ML estimates for known or invented materials (not simulated directly)

We ran ML-DFT (r2SCAN) on non-crystalline silicon aluminum magnesium oxide (Si0.9Al0.07Mg0.03O1.935) (remark: a learned potential made the glass) and found that its predicted band gap (tail states included) is 5.05 eV.